Estimates, from a fitted model

For each compound: ML-estimated lattice parameter c [angstroms]; ML-estimated bulk modulus K [GPa]
NiAgAsO4 (R-3) 13.7 95
tetragonal NdCdAsO (P4/nmm) 9.7 82
tetragonal K2O5Rb2Te (P42/mnm) 8.8 40.7
tetragonal BaDy2Ge2 (I4/mmm) 12.5 51
rhombohedral RbInSn2O6 (R-3m) 17.7 109
tetragonal Cd0.9Zn0.1Cr2S4 (I-4) 11.5 96
tetragonal ScPSe4 (I41/acd) 14.1 30.3
tetragonal La2YbTe4Br (P4/mmm) 12.7 46.0
Ag7C6F31 (R-3) 10.0 19.6
tetragonal Ca2CoHN2 (P42/mnm) 6.5 82
hexagonal BaMnH9 (P63/mmc) 8.8 27.1
tetragonal Ca0.34Na0.66Ru2As2 (I4/mmm) 11.5 82
tetragonal SrTiO2.83F0.17 (P4mm) 6.5 156
trigonal Cs3Sb2Br2.1I6.9 (P-3m1) 10.0 12.6
trigonal Hf0.1Ti0.9Se2 (P-3m1) 6.9 39.0
trigonal SrMnMg4O7 (P31c) 8.9 131